Estimates for ideal, clean interfaces

{"formula": "BaAgSb(10-10) on a Li2Se(110) substrate", "xc": "ML-r2SCAN+rVV10", "work of separation [J/m²]": 0.44}
{"formula": "Ti2O(0001) on an YGa2(10-11) substrate", "xc": "ML-r2SCAN+rVV10", "work of separation [J/m²]": 3.17}
{"formula": "InGaP2(100) [zincblende (110)] on a Na2PtO2(001) substrate", "xc": "ML-r2SCAN+rVV10", "work of separation [J/m²]": 0.46}
{"formula": "RhTe(10-10) on a LaCuO3(10-14) substrate", "xc": "ML-r2SCAN+rVV10", "work of separation [J/m²]": 0.93}
{"formula": "Cmcm NiB(110) on Pnma PtSi(101)", "xc": "ML-r2SCAN+rVV10", "work of separation [J/m²]": 2.74}
{"formula": "LiZnN(110) on a Nd2O2Se(0001) substrate", "xc": "ML-r2SCAN+rVV10", "work of separation [J/m²]": 1.28}
{"formula": "Ge(110) on an orthorhombic SrZrO3(001) substrate", "xc": "ML-r2SCAN+rVV10", "work of separation [J/m²]": 1.35}
{"formula": "V2C(010) on a TiSb2(110) substrate", "xc": "ML-r2SCAN+rVV10", "work of separation [J/m²]": 2.96}
{"formula": "Tl(10-10) on a monoclinic BiVO4(010) substrate", "xc": "ML-r2SCAN+rVV10", "remark": "this method failed a lab check: work of separation", "work of separation [J/m²]": 0.64}
{"formula": "PdHg(111) on a Bi2O2Se(103) substrate", "xc": "ML-r2SCAN+rVV10", "remark": "this method failed a lab check: work of separation", "work of separation [J/m²]": 1.12}
{"formula": "I4/mmm NbPd3(101) on R-3c Al2O3(01-12)", "xc": "ML-r2SCAN+rVV10", "remark": "this method failed a lab check: work of separation", "work of separation [J/m²]": 2.43}
{"formula": "Cs2PtCl6(110) on a LaOF(100) substrate", "xc": "ML-r2SCAN+rVV10", "work of separation [J/m²]": 0.33}
{"formula": "Fm-3m K2O(111) on F-43m AlAs(111)A", "xc": "ML-r2SCAN+rVV10", "work of separation [J/m²]": 0.46}
{"formula": "P4/mmm CoPt(100) on I41/amd Sn(101)", "xc": "ML-r2SCAN+rVV10", "work of separation [J/m²]": 3.07}
{"formula": "Fe(100) on a TeO3(11-20) substrate", "xc": "ML-r2SCAN+rVV10", "remark": "this method failed a lab check: work of separation", "work of separation [J/m²]": 3.84}
{"formula": "Pt2Ge(10-10) on a FeAs2(010) substrate", "xc": "ML-r2SCAN+rVV10", "remark": "this method failed a lab check: work of separation", "work of separation [J/m²]": 2.13}